ML-r²SCAN+rVV10 with HSE06 band edges gives the rutile-type TiO₂(100)/Ti(0001) interface a ΦBn of 0.32 eV.
ML-r²SCAN+rVV10 with HSE06 band edges predicts that the ScPO₄(100)/In(101) interface has a ΦBn of 1.70 eV.
ML-r²SCAN+rVV10 with HSE06 band edges predicts that the SrO-terminated SrTiO₃(001)/CuPd(110) interface has a ΦBn of 1.47 eV.
ML-r²SCAN+rVV10 with HSE06 band edges gives CuPd(110) on Li2O(110) (antifluorite structure) a ΦBn of 3.97 eV.
ML-r²SCAN+rVV10 with HSE06 band edges gives the La₂SiO₅(100)/Zn(0001) interface a ΦBn of 2.53 eV.
ML-r²SCAN+rVV10 with HSE06 band edges predicts that the CaSnO₃(001)/Ag(001) interface has a ΦBn of 0.89 eV.
ML-r²SCAN+rVV10 with HSE06 band edges gives the CaMoO₄(001)/Ag(111) interface a ΦBn of 0.58 eV.
ML-r²SCAN+rVV10 with HSE06 band edges predicts that the MgTiO₃(10−14)/Ni(001) interface has a ΦBn of 1.23 eV.
ML-r²SCAN+rVV10 with HSE06 band edges gives Sc(0001) on Al2O3(0001) (corundum structure) a ΦBn of 3.24 eV.
ML-r²SCAN+rVV10 with HSE06 band edges predicts that the HfGeO₄(112)/Bi(0001) interface has a ΦBn of 2.87 eV.
ML-r²SCAN+rVV10 with HSE06 band edges predicts that the BaO-terminated BaSnO₃(001)/CuZn(110) interface has a ΦBn of -0.15 eV.
ML-r²SCAN+rVV10 with HSE06 band edges gives the NaTaO₃(010)/Zn(0001) interface a ΦBn of 0.45 eV.
ML-r²SCAN+rVV10 with HSE06 band edges predicts that the NaTaO₃(120)/CuPd(110) interface has a ΦBn of 0.52 eV.
ML-r²SCAN+rVV10 with HSE06 band edges gives CuZn(110) on YF3(001) (β-YF3 structure) a ΦBn of 4.30 eV.
ML-r²SCAN+rVV10 with HSE06 band edges predicts that the Si₂N₂O(010)/Ca(111) interface has a ΦBn of 3.21 eV.
ML-r²SCAN+rVV10 with HSE06 band edges gives W(110) on KBr(001) (rock salt structure) a ΦBn of 1.99 eV.